PdK₂NaF₅ [P4/mbm], (110) face, from the bulk band edges by ML-HSE06 => ionization potential 6.81 eV
H22C21N2O6 [P3] by ML-r²SCAN+rVV10 => bulk modulus K 12.8 GPa